# Estimates from a network trained on simulations (not simulated directly)

ML-r²SCAN with HSE06 band edges run on RhSbP (P21/c), Se on P's site, in the growth that favours it most (remark: further charges may be stable) finished: formation energy ΔEf with the Fermi level at the center of the bandgap = 0.5 eV
an ML model of the study of a defect (r²SCAN+rVV10, against HSE06's band edges) run on orthorhombic As₄S₃ (Pnma, #62), In interstitial defect (remark: further charges may be stable) finished: mid-gap defect formation energy in the most favourable chemical-potential limit = 2.3 eV
ML-r²SCAN with HSE06 band edges run on Co2ZnSiSe2S2 (C2), S vacancy, in the growth that favours it most (remark: further charges may be stable) finished: formation energy ΔEf with the Fermi level at the center of the bandgap = 2.1 eV
an ML model of the study of a defect (r²SCAN, against HSE06's band edges, with one trapped carrier's self-interaction removed) run on CaCeHgAuO4 (P2/m), Nd on Ca's site (remark: further charges may be stable) finished: mid-gap defect formation energy in the most favourable chemical-potential limit = 0.7 eV
ML-r²SCAN with HSE06 band edges run on tetragonal ordered BeSn₀.₅Si₀.₅As₂ (I4̄, #82), Bi on the Sn site, optimal growth conditions for forming the defect (remark: further charges may be stable) finished: formation energy ΔEf with the Fermi level at the center of the bandgap = 1.3 eV
ML-r²SCAN with HSE06 band edges run on orthorhombic Si₃H₅C₆NO₃ (Pbcn, #60), Zn on the N site, optimal growth conditions for forming the defect (remark: further charges may be stable) finished: formation energy ΔEf with the Fermi level at the center of the bandgap = 3.9 eV
ML-r²SCAN with HSE06 band edges run on tetragonal ordered ZnSe₀.₅S₀.₅ (P4̄m2, #115), S-on-Se antisite defect, optimal growth conditions for forming the defect (remark: further charges may be stable) finished: formation energy ΔEf with the Fermi level at the center of the bandgap = 0.0 eV
ML-r²SCAN with HSE06 band edges run on monoclinic SrLaMgSbO₆ (Pc, #7), La-on-Sr antisite defect, optimal growth conditions for forming the defect (remark: further charges may be stable) finished: formation energy ΔEf with the Fermi level at the center of the bandgap = -0.4 eV